ML estimates for materials that may not exist.

* Ta6Zn5Rh (Immm): ML-DFT (r2SCAN) predicted band gap with spin-orbit coupling 0.00 eV
* Sr₂Ni₁₀H (Cmm2): ML-DFT (r2SCAN) Young's modulus 152 GPa